Output of a DFT surrogate (not calculations):

[ML-r²SCAN] CaGa15Fe35 [Pmma]: RMS Fermi velocity = 3.35 ×10⁵ m/s
[ML-r²SCAN] LaAl33Cu6Ag3Pt [Pmn21]: RMS Fermi velocity = 5.96 ×10⁵ m/s
[ML-r²SCAN] GaZr5Pt6 [Immm]: RMS Fermi velocity = 3.30 ×10⁵ m/s
[ML-r²SCAN] Ho4IrIn [F-43m]: RMS Fermi velocity = 1.88 ×10⁵ m/s
[ML-r²SCAN] Sc2RhAl [P4/mmm]: RMS Fermi velocity = 5.12 ×10⁵ m/s
[ML-r²SCAN] TiNi4Ge4 [P42/nmc]: RMS Fermi velocity = 3.22 ×10⁵ m/s
[ML-r²SCAN] ordered Cu4Si0.5Ge0.5Ag [F-43m]: RMS Fermi velocity = 6.92 ×10⁵ m/s
[ML-r²SCAN] Y3RuAg [C2/m]: RMS Fermi velocity = 2.83 ×10⁵ m/s
[ML-r²SCAN] ScCo3Sn2IrRu [P-6m2]: RMS Fermi velocity = 2.86 ×10⁵ m/s
[ML-r2SCAN+rVV10] Ho6NiSe5 [C2/m]: RMS Fermi velocity = 3.00 ×10⁵ m/s
[ML-r²SCAN] Hf2Ga3P4 [P21/c]: RMS Fermi velocity = 4.84 ×10⁵ m/s
[ML-r²SCAN] Pr2V2NiSn6Pt4 [I-43m]: RMS Fermi velocity = 2.67 ×10⁵ m/s
[ML-r²SCAN] Ba3Sr2Pb3 [Immm]: RMS Fermi velocity = 3.90 ×10⁵ m/s
[ML-r²SCAN] Pt6Cu5Au [P4/mmm]: RMS Fermi velocity = 5.28 ×10⁵ m/s
[ML-r²SCAN] EuSON2 [P1]: RMS Fermi velocity = 0.667 ×10⁵ m/s
[ML-r²SCAN] Ca2Al2CuNi4Ge4 [P3m1]: RMS Fermi velocity = 6.01 ×10⁵ m/s
[ML-r²SCAN] Zn22Ga3Fe3Au11 [P-6c2]: RMS Fermi velocity = 5.33 ×10⁵ m/s
[ML-r²SCAN] Ga5SiGe [C2/c]: RMS Fermi velocity = 9.6 ×10⁵ m/s
[ML-r²SCAN] Ca2Ag3AuAl4 [P-4m2]: RMS Fermi velocity = 7.89 ×10⁵ m/s
[ML-r²SCAN] Sc5Ir2Sn4 [Pbam]: RMS Fermi velocity = 4.22 ×10⁵ m/s
[ML-r²SCAN] PtCu5Si2 [Immm]: RMS Fermi velocity = 7.9 ×10⁵ m/s
[ML-r²SCAN] Ta3Ga4Si8Ir3 [P63/mmc]: RMS Fermi velocity = 4.11 ×10⁵ m/s
[ML-r²SCAN] ZnPtB4 [P4132]: RMS Fermi velocity = 3.34 ×10⁵ m/s
[ML-r²SCAN] In4Fe9Cu6Si20Au6 [Cmcm]: RMS Fermi velocity = 3.67 ×10⁵ m/s